{"formula": "orthorhombic MoRhPt2", "sg": "Pmm2", "xc": "ML-DFT-r2SCAN", "direction-averaged coefficient of linear thermal expansion (CLTE) at 300 K [ppm/K]": 8.3}
{"formula": "amorphous Zr70Ca18Si12 oxide", "xc": "ML-DFT-r2SCAN", "remark": "a learned potential made the glass", "static dielectric constant": 18.9}
{"formula": "LiScS2", "sg": "R-3m", "case": "Mg on Sc's site", "xc": "ML-DD-RSH-CAM", "remark": "further charges may be stable", "transition level ε(0/−) measured from the VBM [eV]": 0.27}
{"formula": "Cs9Rb3Ga8Co4", "sg": "Pnnm", "xc": "ML-DFT-r2SCAN", "plasma frequency ωp [eV]": 0.99}
{"formula": "rhombohedral Rb2NaAlH6", "sg": "R-3m", "case": "H vacancy (VH)", "xc": "ML-DD-RSH-CAM", "remark": "further charges may be stable", "transition level ε(+/0) measured from the VBM [eV]": 3.48}
{"formula": "monoclinic PdHfS4", "sg": "C2/m", "xc": "ML-DFT-HSE06", "estimated VBM–CBM gap [eV]": 0.83}
{"formula": "tetragonal BaTaS2N", "sg": "P4/mmm", "xc": "ML-DFT-r2SCAN", "mh [m_e]": 0.44}
{"formula": "amorphous La54Au27Si13Ta6 oxide", "xc": "ML-DFT-r2SCAN", "remark": "a learned potential made the glass", "estimated bandgap energy with band tails included [eV]": 3.15}
{"formula": "face-centered cubic gold(110)/orthorhombic lanthanum yttrium oxide (100)", "xc": "ML-r2SCAN+rVV10 with HSE06 band edges", "remark": "this method failed a lab check", "ΦBn [eV]": 3.90}
{"formula": "Ir(111) on LaAlO3(11−20) (rhombohedral perovskite structure)", "xc": "ML-r2SCAN+rVV10 with HSE06 band edges", "ΦBn [eV]": 2.13}
{"formula": "orthorhombic Zn4Si2Ag5Ge2Ir5", "sg": "Cmmm", "xc": "ML-DFT-r2SCAN", "formation energy [eV/atom]": -0.23}
{"formula": "orthorhombic NbFeGe3", "sg": "Pnma", "xc": "ML-DFT-r2SCAN", "formation energy [eV/atom]": -0.09}
{"formula": "orthorhombic LaTa2N3", "sg": "Immm", "xc": "ML-DFT-r2SCAN", "bulk modulus B0 [GPa]": 233}
{"formula": "tetragonal Hf6Ti4CuAu", "sg": "P4/mmm", "xc": "ML-DFT-r2SCAN", "bulk modulus B0 [GPa]": 119}
{"formula": "Sb24Se29Zn47 glass", "xc": "ML-r2SCAN+rVV10", "remark": "a learned potential made the glass", "density ρ [g/cm³]": 5.48}
{"formula": "tetragonal V3B2(110)/orthorhombic copper zinc silicon sulfide (110)", "xc": "ML-r2SCAN+rVV10 with HSE06 band edges", "remark": "this method failed a lab check", "ΦBn [eV]": 1.37}
{"formula": "cubic LaRu2(111)/tetragonal AlInP2(100) [zincblende (110)]", "xc": "ML-r2SCAN+rVV10 with HSE06 band edges", "remark": "this method failed a lab check", "ΦBn [eV]": 1.01}
{"formula": "hexagonal boron nitride (0001)/orthorhombic palladium tetrafluoride (010) stack", "xc": "ML-r2SCAN+rVV10", "remark": "this method failed a lab check", "work of separation (WoS) [J/m2]": 0.49}
{"formula": "orthorhombic SnGe3O8", "sg": "Immm", "case": "F incorporated on the O sublattice (FO), at the defect's most favorable μ limit", "xc": "ML-r2SCAN with HSE06 band edges", "remark": "further charges may be stable", "defect formation enthalpy with the Fermi energy at midgap [eV]": -0.73}
{"formula": "Zn0.75Mg0.25S0.3125Te0.6875–Zn0.125Mg0.875S0.75Te0.25 heterointerface, strained to GaAs (001)", "xc": "ML-HSE06 with spin–orbit coupling", "remark": "this method failed a lab check", "valence-band offset (Zn0.75Mg0.25S0.3125Te0.6875 minus Zn0.125Mg0.875S0.75Te0.25) [eV]": 0.93}
{"formula": "TlAsS4", "sg": "C2/m", "case": "interstitial As", "xc": "ML-DFT-HSE06", "remark": "further charges may be stable", "transition level ε(0/−) measured from the VBM [eV]": 1.38}
{"formula": "trigonal Rb3TlRu2O8", "sg": "P-3m1", "xc": "ML-DFT-r2SCAN", "remark": "without LO-TO splitting", "highest Γ-point phonon frequency [cm⁻¹]": 862}
{"formula": "tetragonal Ba7LaBi8Au16", "sg": "I-42d", "xc": "ML-HSE06 with spin-orbit coupling", "estimated VBM–CBM gap [eV]": 0.00}
{"formula": "single-layer palladium disulfide supported on iridium(110)", "xc": "ML-r2SCAN+rVV10", "energy per unit area to separate the interface into unrelaxed slabs [J/m2]": 2.65}